Machine-learning estimates, not calculations

monoclinic MoO2(100) grown on orthorhombic PbO(100) / estimated r²SCAN+rVV10 (remark: this method failed a lab check: work of separation) / interface separation energy: 0.45 J/m2